Approximate values from a learned model for real and hypothetical materials (not first-principles results).

Calculations on Ti2Nb4Ga3C3 [C2/c] with ML-DFT-r2SCAN yield a ρλ product along the best axis of 17.8 ×10⁻¹⁶ Ω m². Calculations on orthorhombic Mn₆Co₅Ge [No. 35] with ML-DFT-r2SCAN yield a ρλ product along the best axis of 19.1 ×10⁻¹⁶ Ω m². With ML-DFT-r2SCAN, we obtain for tetragonal SrZn₂InGe [No. 107] a ρλ product along the best axis of 17.9 ×10⁻¹⁶ Ω m². Calculations on orthorhombic TaGa₂BPt₅W₄ [No. 55] with ML-DFT-r2SCAN yield a ρλ product along the best axis of 12.5 ×10⁻¹⁶ Ω m². With ML-DFT-r2SCAN, we obtain for orthorhombic Hf₈Zn₇In [No. 42] a ρλ product along the best axis of 13.9 ×10⁻¹⁶ Ω m². With ML-DFT-r2SCAN, we obtain for hexagonal YHfRh₄Ge₂ [No. 187] a ρλ product along the best axis of 12.2 ×10⁻¹⁶ Ω m². Calculations on trigonal CuV₂Se₄ [No. 156] with ML-r2SCAN+rVV10 yield a ρλ product along the best axis of 40.2 ×10⁻¹⁶ Ω m². Calculations on orthorhombic ScHf₃Th₂ [No. 26] with ML-DFT-r2SCAN yield a ρλ product along the best axis of 14.9 ×10⁻¹⁶ Ω m². With ML-DFT-r2SCAN, we obtain for AuPd5 [Cm] a ρλ product along the best axis of 7.6 ×10⁻¹⁶ Ω m². With ML-DFT-r2SCAN, we obtain for orthorhombic Ag₂Pd₃O₉ [No. 71] a ρλ product along the best axis of 28.0 ×10⁻¹⁶ Ω m². Calculations on orthorhombic Ba₄Ca₄PdPt [No. 64] with ML-r2SCAN+rVV10 yield a ρλ product along the best axis of 38.8 ×10⁻¹⁶ Ω m². Calculations on monoclinic Ba₈GaSi₂ [No. 12] with ML-DFT-r2SCAN yield a ρλ product along the best axis of 70 ×10⁻¹⁶ Ω m². Calculations on Y2NiPtAl4 [Amm2] with ML-DFT-r2SCAN yield a ρλ product along the best axis of 12.9 ×10⁻¹⁶ Ω m². With ML-DFT-r2SCAN, we obtain for AlCu2Zn3 [P63/mmc] a ρλ product along the best axis of 10.9 ×10⁻¹⁶ Ω m². Calculations on orthorhombic Hf₃GaZn₃ [No. 44] with ML-DFT-r2SCAN yield a ρλ product along the best axis of 8.0 ×10⁻¹⁶ Ω m². Calculations on tetragonal UCoGa₅ [No. 123] with ML-DFT-r2SCAN yield a ρλ product along the best axis of 19.5 ×10⁻¹⁶ Ω m².